A fitted model's guesses for possibly hypothetical materials

We ran ML-DFT-HSE06 on RbMnO4 [#62] and found that its refraction index is 1.64.

We ran ML-DFT-HSE06 on MgAu2S4 [I41/a] and found that its refraction index is 2.9.

We ran ML-r²SCAN, of the electrons alone, at long wavelengths on SrMg3Se6O16 [C2] and found that its refraction index is 1.8.

When Cs2IClO6 [P21/m] is calculated with ML-r²SCANh, of the electrons alone, at long wavelengths, the refraction index is 1.59.

We ran ML-DFT-HSE06 on NaLaNiWO6 [#11] and found that its refraction index is 2.1.

When Pm3Sb5O12 [#217] is calculated with ML-DFT-r2SCAN, the refraction index is 2.1.

We ran ML-HSE06, of the electrons alone, at long wavelengths on YGaO3 [#194] and found that its refraction index is 1.9.

When W2TiTe2Se4 [#187] is calculated with ML-DFT-HSE06, the refraction index is 3.7.

When AlZrNbO6 [#102] is calculated with ML-DFT-HSE06, the refraction index is 2.1.

When CaFeO(AsO4) [#15] is calculated with ML-r²SCAN and r²SCAN+rVV10, the refraction index is 2.0.

When Ca7W4O19 [#12] is calculated with ML-r²SCANh, of the electrons alone, at long wavelengths, the refraction index is 2.1.

When Ag3BSe3 [#167] is calculated with ML-DFT-HSE06, the refraction index is 2.6.